Estimates, from a fitted model

Columns: ML-estimated compression modulus [gigapascals]; ML-estimated melting point [K]
Fe4Si3 is 176 1475
Ba0.92Ni4Sb8.47Sn3.53 is 78 1093
cobalt monochloride (CoCl) is 30.2 866
Al11Mn4As6Os3 is 120 1474
EuIr2 is 174 2123
Bi2Au is 72 680
Ir0.75Re0.25 (P63/mmc) is 362 2891
Ti6AlSiFe4 is 162 1686
Be0.2Zn0.8O is 153 1989
Fe4SiC4 is 205 1545
Cu3Se2Au (I4132) is 77 1086
GeAlBO4 is 94 1259
Mg0.85Zn0.15MnO3 (R-3) is 181 1732
MnAgSb is 53 1020
zinc hydride (ZnH2) is 23.2 417
CeMoHO5 is 68 1335
Sr(HS)2 is 20.8 812
Mg0.9Bi0.1 is 36.4 853
H0.46In0.6V0.4O2 is 95 1346
NdNi2O4 is 158 1826
Ba0.92Ru4As9.15Sn2.85 is 115 1421
SrBeSe3 is 41.9 1192
PrRu3.3Rh0.7P12 is 172 1666
Mn0.58Co0.42O is 156 1792
MnRh0.98Ni0.02P is 157 1505
CsSrPO4 is 53 1570
CsPt2O3 (R-3m) is 51 1351
RbSbO3 is 68 1679
GaV4S7.2Se0.8 is 106 1576
Te3IrO8 (Ia-3) is 49.3 1020
Mg0.96Li0.04 is 34.8 846
Zn(PO2)2 is 38.8 808